# Properties predicted by machine learning for materials that may not exist

Calculations on the (111) surface of SrLaZnRuO6 in F-43m with ML-DFT-r2SCAN yield an ionization potential of 4.43 eV.
With ML-r2SCAN+rVV10, we obtain for the interface between W (110) and TiB (101) (FeB structure) (remark: this method failed a lab check) a work of separation of 4.96 J/m².